ML-r2SCAN with HSE06's shift gives amorphous Cr52Si48 oxynitride with 45% N (remark: a learned potential made the glass; this method failed a lab check) a predicted Tauc gap of 3.40 eV. ML-r2SCAN gives trigonal BaSiSeO6 (space group #163) (T/K = 300) an isotopically pure lattice thermal conductivity of 10.0 W/(m K).